Estimated by a model fitted to DFT

Crystal & Symmetry & System & Method & Result \\
\hline
Si & - & Cu at an interstitial site paired with F at an interstitial site & ML-estimated hybrid DFT (HSE06) & binding energy (positive if they attract) (Cu_i(+1) + F_i(-1) → Cu_i–F_i(0)) 0.86 eV \\
CdTe & - & Be replacing Cd paired with K at an interstitial site & ML-predicted hybrid DFT (HSE06) & binding energy (positive if they attract) (between neutral defects) 0.04 eV \\
CaF$_{2}$ & Fm$\bar{3}$m & W replacing Ca paired with Na at an interstitial site & ML-estimated hybrid DFT (HSE06) & binding energy (positive if they attract) (W_Ca(-2) + Na_i(0) → W_Ca–Na_i(-2)) 2.13 eV \\
diamond-cubic Ge & Fd-3m & interstitial Co next to interstitial H & ML-estimated hybrid DFT (HSE06) & binding energy (positive if they attract) (Co_i(+1) + H_i(-1) → Co_i–H_i(0)) 0.98 eV \\
wurtzite GaN & P63mc & Hf on Ga's site next to interstitial N & ML-estimated hybrid DFT (HSE06) & binding energy (positive if they attract) (Hf_Ga(+1) + N_i(+1) → Hf_Ga–N_i(+2)) -0.49 eV \\
bixbyite In2O3 & Ia-3 & C on O's site next to P on In's site & ML-estimated hybrid DFT (HSE06) & binding energy (positive if they attract) (C_O(+6) + P_In(+2) → C_O–P_In(+8)) -1.54 eV \\
hexagonal BN & - & O replacing N paired with Zr replacing B & ML-estimated hybrid DFT (HSE06) & binding energy (positive if they attract) (Fermi level at the valence band's top) -0.19 eV \\
sinoite (Si$_{2}$N$_{2}$O) & - & Ge replacing Si paired with an O monovacancy & ML-estimated hybrid DFT (HSE06) & binding energy (positive if they attract) (between neutral defects) 1.32 eV \\
HfZrO$_{4}$ & Pc & Zn replacing Hf paired with a Hf monovacancy, compositionally ordered alloy & estimated hybrid DFT (HSE06) & binding energy (positive if they attract) (Zn_Hf(-2) + v_Hf(-1) → Zn_Hf–v_Hf(-3)) 0.37 eV \\
ferroelectric orthorhombic HfO$_{2}$ & - & Lu replacing Hf paired with Lu replacing Hf & ML-predicted hybrid DFT (HSE06) & binding energy (positive if they attract) (Fermi level at the conduction band's bottom) -0.15 eV \\
4H-SiC & P63mc & B on Si's site next to Y on C's site & ML-estimated hybrid DFT (HSE06) & binding energy (positive if they attract) (B_Si(-1) + Y_C(+3) → B_Si–Y_C(+2)) 3.33 eV \\
2H-MoS$_{2}$ & P6$_{3}$/mmc & F replacing S paired with Ge replacing Mo & ML-hybrid DFT (HSE06) & binding energy (positive if they attract) (Fermi level at mid-gap) 1.31 eV \\
ZnTe & - & Ga replacing Zn paired with O at an interstitial site & estimated hybrid DFT (HSE06) & binding energy (positive if they attract) (Ga_Zn(-1) + O_i(0) → Ga_Zn–O_i(-1)) 0.14 eV \\
zircon-type HfSiO$_{4}$ & - & La replacing Hf paired with Ni replacing Hf & surrogate hybrid DFT (HSE06) & binding energy (positive if they attract) (La_Hf(0) + Ni_Hf(0) → La_Hf–Ni_Hf(0)) 0.88 eV \\
antiferrodistortive SrTiO$_{3}$ & - & O monovacancy paired with Co at an interstitial site & surrogate hybrid DFT (HSE06) & binding energy (positive if they attract) (v_O(+2) + Co_i(+1) → v_O–Co_i(+3)) 0.18 eV \\
InP & - & Cd replacing In paired with Ge replacing In & estimated hybrid DFT (HSE06) & binding energy (positive if they attract) (Cd_In(-1) + Ge_In(+1) → Cd_In–Ge_In(0)) 0.32 eV \\